| compound | functional | remark | unrelaxed work of separation [J/m²] |
|---|---|---|---|
| La3Y on amorphous HfSiO4 | ML-r2SCAN | a learned potential made the glass | 2.94 |
| AuAl/zirconia | ML-r2SCAN | a learned potential made the glass | 2.06 |
| Au3Nb on amorphous Al2O3 | ML-r2SCAN | a learned potential made the glass | 0.67 |
| Os3Ti/hafnium oxide, with 7 O/nm² at the interface | ML-r2SCAN | a learned potential made the glass | 3.23 |
| crystalline Ta3Al/zirconia | ML-r2SCAN | a learned potential made the glass | 3.55 |
| Ti3Ir on amorphous HfO2 with 4.5 O/nm² between them | ML-r2SCAN | a learned potential made the glass | 4.02 |
| crystalline W3Zr on amorphous HfO2 | ML-r2SCAN | a learned potential made the glass | 3.49 |
| crystalline Ta3Pt/alumina | ML-r2SCAN | a learned potential made the glass | 3.25 |
| Ta3Re on amorphous SiO2 | ML-r2SCAN | a learned potential made the glass | 2.50 |
| crystalline Ta3Ni/hafnium silicate | ML-r2SCAN | a learned potential made the glass | 2.53 |
| crystalline Os3Tc/alumina, with 2 O/nm² at the interface | ML-r2SCAN | a learned potential made the glass | 1.44 |
| CdNi/zirconia | ML-r2SCAN | a learned potential made the glass | 0.67 |